Neural-network predictions for known or invented materials.

With an ML model of the study of a defect (r2SCAN, against HSE06's band edges, with one trapped carrier's self-interaction removed), we obtain for interstitial H in In2WO6 (P212121) (remark: further charges may be stable) a defect's formation energy in mid-gap, under the growth that favours it of -0.5 eV.
Calculations on a vacant oxygen site in tetragonal H4Si3O4 (I-42d) (defect formation energy minimized over growth conditions) with ML-r2SCAN with HSE06 band edges (remark: further charges may be stable) yield a formation energy with Fermi level in mid gap of 1.5 eV.
With an ML model of the study of a defect (r2SCAN, against HSE06's band edges), we obtain for a magnesium-on-indium substitution in hexagonal indium phosphide InP (P63mc) (remark: further charges may be stable) a defect's formation energy in mid-gap, under the growth that favours it of 0.4 eV.
Calculations on a silver self-interstitial in orthorhombic lithium gallium silver selenide Li2Ga5Ag3Se10 (Pmma) (defect formation energy minimized over growth conditions) with ML-r2SCAN with HSE06 band edges (remark: further charges may be stable) yield a formation energy with Fermi level in mid gap of 0.6 eV.